Estimated by a model fitted to DFT

formula & functional & work per unit area to separate the interface into two free surfaces [J m-2] \\
\hline
PrHg(100) deposited on TiAl(110) & ML-predicted r2SCAN+rVV10 & 2.43 \\